Learned estimates of DFT results for known or invented materials.

Crystal & Symmetry & Case & Theory & Remark & Result \\
\hline
SrLi4SeO6 & No. 131 & - & ML-DFT-r2SCAN & - & hole mass 2.16 m_e \\
AlFe3SiNi7 & No. 62 & (1 0 1) slab & ML-DFT-r2SCAN & - & adsorption energy of N by r2SCAN -0.54 eV \\
Im-3m Fe(111) on I4/mcm SrS2(001) & - & - & ML-r2SCAN+rVV10 with HSE06 band edges & this method failed a lab check & electron barrier 1.68 eV \\
Na3TbGeSe5 & No. 7 & - & ML-DFT-HSE06 & 4f levels left out & estimated band gap 2.33 eV \\
Sr8Sb4OCl2 & No. 139 & - & ML-DFT-r2SCAN & - & electronic permittivity by r2SCAN 6.50 \\
Ba14Ni7PH29 & No. 12 & - & ML-r2SCAN+rVV10 & - & mean electron mass 1.63 electron masses \\
intermetallic Au6ZnIn & No. 225 & (1 1 0) slab & ML-DFT-r2SCAN & - & work function 4.70 eV \\
LiCoPtS4 & Imma & - & ML-DFT-HSE06 & - & electronic permittivity 8.8 \\
fluorite-structured SrF2(110)/Na(110) interface & - & - & ML-r2SCAN+rVV10 with HSE06 band edges & - & electron barrier 1.81 eV \\
amorphous Al78Cu22 oxynitride with 24% N & - & - & ML-r2SCAN+rVV10 & a learned potential made the glass & Young's modulus 156 GPa \\
amorphous Ge21Te36Se43 & - & - & ML-DFT-r2SCAN & a learned potential made the glass & static dielectric constant 14.2 \\
amorphous Al2O3–SiO2–ZrO2 (55 mol% Al2O3, 31 mol% SiO2, 14 mol% ZrO2) & - & - & ML-r2SCAN+rVV10 & a learned potential made the glass & density 3.24 g/cm³ \\
Tl2Li2ThS4 (thallium lithium thorium sulfide) & No. 12 & - & ML-r2SCAN+rVV10 & - & mean electron mass 0.78 electron masses \\
P63/mmc Tm(0001) on P63/mcm Y5Ge3(0001) & - & - & ML-r2SCAN+rVV10 & this method failed a lab check & work of separation 2.35 J/m² \\
amorphous BaO–SiO2–Nb2O5 (68.1 mol% BaO, 25.5 mol% SiO2, 6.4 mol% Nb2O5) & - & - & ML-r2SCAN+rVV10 & a learned potential made the glass & density 4.91 g/cm³ \\
BaY2WTe6 (barium yttrium tungsten telluride) & No. 6 & - & ML-DFT-r2SCAN & - & estimated band gap 0.00 eV \\
Bi2SiTeO8 & P-1 & - & ML-r2SCAN+rVV10 & - & bulk modulus 136 GPa \\
Cu2MgSnTe3S & No. 8 & (0 0 1) slab & ML-r2SCAN+rVV10 & - & surface energy 0.45 J/m² \\
BaSrNd2Al2Ti2O12 & Cm & - & ML-DFT-r2SCAN & - & electronic permittivity by r2SCAN 4.84 \\
intermetallic V4WMn5 & No. 123 & neutral Mn vacancy, Mn-rich conditions & ML-DFT-r2SCAN & - & defect formation energy 2.42 eV \\
amorphous Sc62Zr38 oxynitride with 50% N & - & - & ML-r2SCAN+rVV10 & a learned potential made the glass & density 4.59 g/cm³ \\
intermetallic Rh3InAl2 & No. 123 & (0 0 1) slab & ML-DFT-r2SCAN & - & surface energy 1.61 J/m² \\
As3PdTi2 & P-3m1 & - & ML-DFT-r2SCAN & - & energy of formation -0.73 eV per atom \\
Sm3ScRe2SbO12 & No. 1 & - & ML-DFT-r2SCAN & - & electronic permittivity by r2SCAN 6.05 \\
amorphous In20Ge31Te29Se20 (at.%) & - & - & ML-r2SCAN+rVV10 & a learned potential made the glass & formation energy -0.15 eV/atom \\
GaSH & No. 58 & - & ML-r2SCAN+rVV10 & without LO-TO splitting & top optical phonon 2295 cm⁻¹ \\
cubic KBr(110) on cubic Ge(111), fit 2 & - & - & ML-r2SCAN+rVV10 with HSE06 band edges & - & valence offset (film less substrate) -3.56 eV \\
BaP2O6 & No. 62 & - & ML-DFT-r2SCAN & - & shear modulus 25.1 GPa \\
amorphous In82Si13Ge5 oxide & - & - & ML-r2SCAN with HSE06's shift & a learned potential made the glass; this method failed a lab check & estimated Tauc gap 2.43 eV \\
intermetallic Pt2ZnAl2 & No. 127 & - & ML-DFT-r2SCAN & - & bulk modulus 165 GPa \\
Sc3Hf2N (scandium hafnium nitride) & No. 166 & (10-14) slab & ML-RPBE & - & adsorption energy of O by RPBE -3.64 eV \\
InAlP2 (indium aluminum phosphide) & No. 115 & Zn-for-In substitution & ML-DFT-HSE06 & further charges may be stable & transition level above valence band (+1/0) 0.01 eV \\